# Estimates from a network trained on simulations for materials that may not exist (not simulated directly)

Compound  Space group  Case  Theory  Remark  Result
Zn0.375Cd0.625S0.0625Se0.9375/AlAs0.5Sb0.5 on InP(001)  -  -  ML-HSE06+SOC  this method failed a lab check  electron barrier from the first layer into the second 0.89 eV
orthorhombic As$_3$ScSr$_3$  Pnma  at T = 300 K  ML-r2SCAN+rVV10  -  isotopically pure lattice thermal conductivity 1.84 W/(m K)
Nb$_3$Sb/AlN(000$\bar{1}$) interface  -  -  ML-DFT (r2SCAN)  -  interface energy 2.28 J/m²
InGaP$_2$(100) [zincblende (110)]/Si(111)  -  -  ML-r2SCAN+rVV10 with HSE06 band edges  -  valence offset (film less substrate) -0.35 eV